Values estimated by a neural network.

ML-r²SCAN run on In3Be in P63/m, (10-10) face finished: surface energy per unit area = 0.4 J/m²